Machine-learning estimates, not calculations

WB<sub>2</sub>(0001) [P6<sub>3</sub>/mmc] on LaPd<sub>3</sub>(110) [Pm-3m]
functional: ML-r²SCAN+rVV10
ideal work of separation: 3.92 J/m^2

Pm-3m YAg(100) on P6/mmm YCu5(10-10)
functional: ML-r²SCAN+rVV10
ideal work of separation: 3.01 J/m^2

V<sub>8</sub>N(100) [P4<sub>2</sub>/mnm] on SiC(110) [F-43m]
functional: ML-r²SCAN+rVV10
remark: this method failed a lab check: work of separation
ideal work of separation: 5.63 J/m^2

P42/mnm RuO2(100) on R-3m Sb(0001)
functional: ML-r²SCAN+rVV10
ideal work of separation: 0.62 J/m^2